A fitted model's guesses (not calculations).

crystal & space group & system & functional & remark & result \\
\hline
amorphous Si67Ti33 oxide & - & - & ML-r2SCAN+rVV10 & a learned potential made the glass & formation energy relative to the pure elements -3.05 eV per atom \\
ordered Ba$_{0.6}$Ca$_{0.4}$Cl$_2$ & Pmma, No. 51 & - & ML-r2SCAN & - & high-frequency dielectric constant ε$_∞$ (r2SCAN) 2.98 \\
Sr3Al3Ge2SbO14 & P321 & N on Ge's site, in the growth that favours it most & ML-r2SCAN with HSE06 band edges & further charges may be stable & midgap formation energy 5.42 eV \\
ordered Cs$_2$Hg$_{0.5}$Cd$_{0.5}$As$_{0.5}$P$_{0.5}$ (10$\bar{1}$7) & R3m, No. 160 & - & ML-r2SCAN & - & surface energy γ 0.17 J/m2 \\
hafnium lutetium oxide glass (Hf$_{0.89}$Lu$_{0.11}$O$_{1.945}$) & - & - & ML-r2SCAN with HSE06's shift & a learned potential made the glass; this method failed a lab check & estimated E$_g$ (Tauc) 5.48 eV \\
Zn2SiSn3O10 & P2 & - & ML-r2SCAN & - & bulk modulus B 175 GPa \\
La2Rh & Pnma & (100) surface & ML-r2SCAN & - & surface energy γ 0.77 J/m2 \\
film of Rh(111) on B-terminated ZrB$_2$(0001) & - & - & ML-r2SCAN+rVV10 & this method failed a lab check & separation work 5.37 J/m2 \\